A fitted model's guesses for materials that may not exist (not simulated directly):

LaScO3/PbTiO3 on Ba0.5Pb0.5SnO3(001) by an ML model of a dielectric-dependent hybrid+SOC (remark: this method failed a lab check) => valence-band offset (LaScO3 minus PbTiO3) -1.0 eV
NaSbO3/La0.5Bi0.5Al0.25Sc0.75O3 heterojunction on a (001) NdGaO3 substrate by an ML model of a dielectric-dependent hybrid+SOC (remark: this method failed a lab check) => valence-band offset (NaSbO3 minus La0.5Bi0.5Al0.25Sc0.75O3) -1.8 eV
β-(Al0.75Ga0.25)2O3/β-AlGaO3 heterojunction on a (−201) β-Al1.5In0.5O3 substrate by an ML model of a dielectric-dependent hybrid+SOC (remark: this method failed a lab check) => valence-band offset (β-Al1.5Ga0.5O3 minus β-AlGaO3) -0.2 eV
AgTaO3/La0.5Y0.5Al0.25Sc0.75O3 heterojunction on a (001) BaSn0.5Ti0.5O3 substrate by an ML model of a dielectric-dependent hybrid+SOC (remark: this method failed a lab check) => valence-band offset (AgTaO3 minus La0.5Y0.5Al0.25Sc0.75O3) 0.6 eV
β-Al0.5In0.25Ga1.25O3/β-Al1.25In0.5Ga0.25O3 on β-Al1.25Ga0.75O3(010) by an ML model of a dielectric-dependent hybrid+SOC (remark: this method failed a lab check) => valence-band offset (β-Al0.5In0.25Ga1.25O3 minus β-Al1.25In0.5Ga0.25O3) 0.2 eV
La0.5Bi0.5InO3/La0.5Y0.5ScO3 heterojunction on a (001) PbHf0.75Sn0.25O3 substrate by an ML model of a dielectric-dependent hybrid+SOC (remark: this method failed a lab check) => valence-band offset (La0.5Bi0.5InO3 minus La0.5Y0.5ScO3) 0.6 eV
NaSbO3/Ba0.5Pb0.5HfO3 heterojunction on a (001) SrTiO3 substrate by an ML model of a dielectric-dependent hybrid+SOC (remark: this method failed a lab check) => valence-band offset (NaSbO3 minus Ba0.5Pb0.5HfO3) -1.4 eV
NaSbO3/LaScO3 heterojunction on a (001) BaSn0.5Ti0.5O3 substrate by an ML model of a dielectric-dependent hybrid+SOC (remark: this method failed a lab check) => valence-band offset (NaSbO3 minus LaScO3) -0.5 eV
β-Al0.75In0.25GaO3/β-Al1.25In0.5Ga0.25O3 on β-AlGaO3(010) by an ML model of a dielectric-dependent hybrid+SOC (remark: this method failed a lab check) => valence-band offset (β-Al0.75In0.25GaO3 minus β-Al1.25In0.5Ga0.25O3) 0.2 eV
β-In0.5Ga1.5O3/β-Al1.25In0.5Ga0.25O3 on β-AlIn0.5Ga0.5O3(001) by an ML model of a dielectric-dependent hybrid+SOC (remark: this method failed a lab check) => valence-band offset (β-In0.5Ga1.5O3 minus β-Al1.25In0.5Ga0.25O3) 0.3 eV
Sr0.5Pb0.5TiO3/CaSn0.5Ge0.5O3 heterojunction on a (001) LaInO3 substrate by an ML model of a dielectric-dependent hybrid+SOC (remark: this method failed a lab check) => valence-band offset (Sr0.5Pb0.5TiO3 minus CaSn0.5Ge0.5O3) 1.3 eV
β-In0.5Ga1.5O3/β-Al0.75Ga1.25O3 on β-Al0.5Ga1.5O3(−201) by an ML model of a dielectric-dependent hybrid+SOC (remark: this method failed a lab check) => valence-band offset (β-In0.5Ga1.5O3 minus β-Al0.75Ga1.25O3) 0.5 eV
LaGa0.75Sc0.25O3/LaScO3 heterojunction on a (001) GdScO3 substrate by an ML model of a dielectric-dependent hybrid+SOC (remark: this method failed a lab check) => valence-band offset (LaGa0.75Sc0.25O3 minus LaScO3) -0.1 eV
KNbO3/KTa0.75Sb0.25O3 heterojunction on a (001) Ba0.5Sr0.5TiO3 substrate by an ML model of a dielectric-dependent hybrid+SOC (remark: this method failed a lab check) => valence-band offset (KNbO3 minus KTa0.75Sb0.25O3) 0.4 eV
β-Al0.75Ga1.25O3/β-Al0.25In0.5Ga1.25O3 on β-Al0.5Ga1.5O3(010) by an ML model of a dielectric-dependent hybrid+SOC (remark: this method failed a lab check) => valence-band offset (β-Al0.75Ga1.25O3 minus β-Al0.25In0.5Ga1.25O3) -0.2 eV
SrHfO3/LaAl0.75Lu0.25O3 on KTaO3(001) by an ML model of a dielectric-dependent hybrid+SOC (remark: this method failed a lab check) => valence-band offset (SrHfO3 minus LaAl0.75Lu0.25O3) -0.7 eV